Surrogate-model predictions for real and hypothetical materials.

ML-r2SCAN run on SrRuIrSn2 (space group P4/nmm) finished: estimated energy gap = 0.00 eV